At the ML-r2SCAN+rVV10 with HSE06 band edges level, the orthorhombic V2MoO8(010)/cubic GaAs(100) interface, lattice match 2 shows an E_v(V2MoO8) - E_v(GaAs) of -1.71 eV.

At the ML-r2SCAN+rVV10 with HSE06 band edges level, the tetragonal TmOI(001)/orthorhombic BaPdS2(110) interface (remark: 4f levels left out) shows an E_v(TmOI) - E_v(BaPdS2) of -2.35 eV.

At the ML-r2SCAN+rVV10 with HSE06 band edges level, the orthorhombic Ag2O3(010)/hexagonal CdSe(11-20) interface shows an E_v(Ag2O3) - E_v(CdSe) of -0.83 eV.

According to ML-r2SCAN+rVV10 with HSE06 band edges, the tetragonal SrHCl(001)/anosovite-type Ta3N5(110) interface has an E_v(SrHCl) - E_v(Ta3N5) of -1.09 eV.

At the ML-r2SCAN+rVV10 with HSE06 band edges level, Fm-3m NaBr(100) on Fm-3m CaF2(110), fit 2 shows an E_v(NaBr) - E_v(CaF2) of 3.04 eV.

According to ML-r2SCAN+rVV10 with HSE06 band edges, I41/a CaZnF4(112) on R-3m TlSbTe2(0001) has an E_v(CaZnF4) - E_v(TlSbTe2) of -6.12 eV.

According to ML-r2SCAN+rVV10 with HSE06 band edges, the tetragonal CuGaTe2(110)/monoclinic Ca3V2O8(100) interface has an E_v(CuGaTe2) - E_v(Ca3V2O8) of 3.72 eV.

According to ML-r2SCAN+rVV10 with HSE06 band edges, the rhombohedral YOF(0001)/InSe(0001) [P63/mmc] interface has an E_v(YOF) - E_v(InSe) of -1.69 eV.

At the ML-r2SCAN+rVV10 with HSE06 band edges level, the C54 RuAl2(001)/orthorhombic Ag2GeS3(100) interface shows an E_v(RuAl2) - E_v(Ag2GeS3) of 1.38 eV.

At the ML-r2SCAN+rVV10 with HSE06 band edges level, the trigonal La2O3(01-11)/half-Heusler YPtSb(110) interface shows an E_v(La2O3) - E_v(YPtSb) of -3.73 eV.

According to ML-r2SCAN+rVV10 with HSE06 band edges, P42/mnm ZnSb2O6(101) on Pnma Sr2Si(001) has an E_v(ZnSb2O6) - E_v(Sr2Si) of -3.04 eV.

According to ML-r2SCAN+rVV10 with HSE06 band edges, the hexagonal MgTe(10-10)/tetragonal AcOCl(001) interface has an E_v(MgTe) - E_v(AcOCl) of 2.12 eV.

At the ML-r2SCAN+rVV10 with HSE06 band edges level, the rhombohedral ZnSnF6(01-12)/cubic CsPbCl3(100) interface shows an E_v(ZnSnF6) - E_v(CsPbCl3) of -5.87 eV.

According to ML-r2SCAN+rVV10 with HSE06 band edges, Fm-3m CaO(100) on P4/nmm LaSF(001) has an E_v(CaO) - E_v(LaSF) of 1.05 eV.

At the ML-r2SCAN+rVV10 with HSE06 band edges level, the hexagonal WS2(0001)/trirutile ZnSb2O6(100) interface shows an E_v(WS2) - E_v(ZnSb2O6) of 3.13 eV.

According to ML-r2SCAN+rVV10 with HSE06 band edges, the tetragonal BaSrTi2O6(110) [perovskite (100)]/rhombohedral Ba3Nb2O8(01-12) interface has an E_v(BaSrTi2O6) - E_v(Ba3Nb2O8) of 0.71 eV.

At the ML-r2SCAN+rVV10 with HSE06 band edges level, P-3m1 ZrS2(0001) on Pm-3m PbTiO3(100) shows an E_v(ZrS2) - E_v(PbTiO3) of -0.77 eV.

At the ML-r2SCAN+rVV10 with HSE06 band edges level, Pmmm KAuO2(011) on Pnma GeS(100) shows an E_v(KAuO2) - E_v(GeS) of -1.55 eV.

According to ML-r2SCAN+rVV10 with HSE06 band edges, the rhombohedral Ba3W2O9(01-12)/rhombohedral MoS2(0001) interface has an E_v(Ba3W2O9) - E_v(MoS2) of -1.63 eV.

At the ML-r2SCAN+rVV10 with HSE06 band edges level, the rhombohedral Al4C3(0001)/mullite-type Bi2Al4O9(010) interface shows an E_v(Al4C3) - E_v(Bi2Al4O9) of 2.40 eV.

According to ML-r2SCAN+rVV10 with HSE06 band edges, the cubic SrTe(100)/TiO2(101) [I41/amd] interface has an E_v(SrTe) - E_v(TiO2) of 3.24 eV.

At the ML-r2SCAN+rVV10 with HSE06 band edges level, the t-HfO2(100)/kesterite-type Cu2ZnSnS4(001) interface, lattice match 2 shows an E_v(HfO2) - E_v(Cu2ZnSnS4) of -2.95 eV.

According to ML-r2SCAN+rVV10 with HSE06 band edges, Pnnm InS(100) on P63/mmc MoTe2(0001) has an E_v(InS) - E_v(MoTe2) of -1.79 eV.

According to ML-r2SCAN+rVV10 with HSE06 band edges, the B1 LiF(100)/cubic perovskite KTaO3(110) interface has an E_v(LiF) - E_v(KTaO3) of -2.09 eV.

At the ML-r2SCAN+rVV10 with HSE06 band edges level, Pa-3 PtAs2(100) on P-4m2 AlGaAs2(100) [zincblende (110)] shows an E_v(PtAs2) - E_v(AlGaAs2) of 0.25 eV.

According to ML-r2SCAN+rVV10 with HSE06 band edges, the trigonal La2O2S(0001)/tetragonal BaTiO3(110) interface, lattice match 4 has an E_v(La2O2S) - E_v(BaTiO3) of 0.98 eV.

At the ML-r2SCAN+rVV10 with HSE06 band edges level, the orthorhombic RuSb2(101)/hexagonal BaAgSb(11-20) interface shows an E_v(RuSb2) - E_v(BaAgSb) of -0.30 eV.

At the ML-r2SCAN+rVV10 with HSE06 band edges level, the tetragonal YPO4(100)/hexagonal AgCoO2(10-10) interface shows an E_v(YPO4) - E_v(AgCoO2) of -2.12 eV.

According to ML-r2SCAN+rVV10 with HSE06 band edges, the hexagonal MgTe(10-10)/tetragonal TeO2(110) interface, lattice match 2 has an E_v(MgTe) - E_v(TeO2) of 1.48 eV.

According to ML-r2SCAN+rVV10 with HSE06 band edges, the SiC(110) [F-43m]/cubic BaSnO3(100) interface, lattice match 2 has an E_v(SiC) - E_v(BaSnO3) of 2.06 eV.

According to ML-r2SCAN+rVV10 with HSE06 band edges, the cubic MgS(100)/α-GaF3(01-12) interface has an E_v(MgS) - E_v(GaF3) of 5.27 eV.

According to ML-r2SCAN+rVV10 with HSE06 band edges, the rhombohedral B(11-20)/cubic PbSe(110) interface has an E_v(B) - E_v(PbSe) of 0.65 eV.